Estimates, from a fitted model

Likewise, Y₀.₉₉Lu₀.₀₁Cl₃ possesses an ML-estimated conductivity effective mass of electrons of 1.65 m0.